Within ML-r²SCAN+rVV10, Nb(110) on Al2SiO5(101) (andalusite structure) (remark: this method failed a lab check) is found to have a work of separation of 1.44 J/m².

Within ML-r2SCAN meta-GGA, the dilute limit of Mo doping in face-centered cubic Ag is found to have a heat of solution from its element of 2.63 eV.